A fitted model's guesses for possibly hypothetical materials

ML-r²SCAN+rVV10 run on Zr6Mo12O47Te (Cm) finished: mean electron effective mass = 2.1 electron masses
ML-r²SCAN run on BaCa2Zn (Immm) finished: formation energy = -0.1 eV per atom
ML-HSE06 run on Th2TiS6 (C2/m), Cl on S's site (remark: further charges may be stable) finished: transition level above valence band (+1/0) = 1.3 eV
ML-r²SCAN run on Gd4In9B3Se24 (P213), (210) surface finished: ionization potential = 5.5 eV
ML-r²SCAN run on Y3Mn4In8Ni3 (Pmm2) finished: formation energy = -0.3 eV per atom
ML-r²SCAN+rVV10 run on BeGa2Te4 (P21) finished: static dielectric constant = 11
ML-LDA run on Sr2Ti2GaO (P-3m1) finished: bulk modulus = 65 GPa
ML-HSE06 run on La2Y2Mn3Sb8 (C2/m) finished: predicted band gap = 0.0 eV
ML-r²SCAN+rVV10 and HSE06 run on Ba6Sr4S15 (P21) finished: electronic permittivity = 4.7
ML-r²SCAN+rVV10 run on NiAl(110)/GeS monolayer contact finished: unrelaxed work of separation = 1.3 J/m²
an ML model of a dielectric-dependent hybrid with spin–orbit coupling run on Sr0.5Pb0.5SnO3/LaAl0.5Sc0.5O3 heterostructure on Ca0.5Pb0.5Zr0.5Hf0.5O3(001) (remark: this method failed a lab check) finished: hole barrier from the first layer into the second = 0.4 eV
ML-GGA-PBEsol run on Zn9In24Ga3Fe2Ni4 (P-62m), (21-31) facet finished: surface energy = 0.8 J/m²
ML-RPBE run on La2Co12As7 (P-6), (0001) facet finished: adsorption energy of CO by RPBE = -1.9 eV
ML-HSE06 run on C12H36I4O6S6Zn (R-3), (21-34) facet, from the bulk band edges finished: ionization potential = 5.6 eV
ML-r²SCAN run on V2Zr3 (P21/m) finished: plasma frequency = 1.9 eV
ML-r²SCAN run on BaSnZrO5 (C2/c), (100) facet, from the bulk band edges finished: ionization potential = 6.2 eV
ML-r²SCAN run on Nd2AlO3 (Immm) finished: bulk modulus = 146 GPa
ML-r²SCAN run on glassy aluminum boron oxynitride (B/(Al+B) = 0.04, N/(N+O) = 0.23) (remark: a learned potential made the glass) finished: static dielectric constant = 9
ML-r²SCAN run on MnNb2GaNi3B3 (Cm), (010) facet finished: adsorption energy of OOH by r2SCAN = 2.0 eV
ML-r²SCAN+rVV10 run on CuPd(110)/diamond-type C(111) stack (remark: this method failed a lab check) finished: work of separation = 1.8 J/m²
ML-r²SCAN+rVV10 run on Fe(110)/Hf(0001) junction (remark: this method failed a lab check) finished: work of separation = 4.6 J/m²
ML-r²SCAN+U run on CaPa2SnO8 (Cmmm) finished: mean electron effective mass = 6 electron masses
ML-r²SCAN run on ZnBeSe2 (Cm) finished: electronic permittivity = 6.0
ML-r²SCAN run on Nb3GaSi (Cmmm), (130) facet finished: surface energy = 2.4 J/m²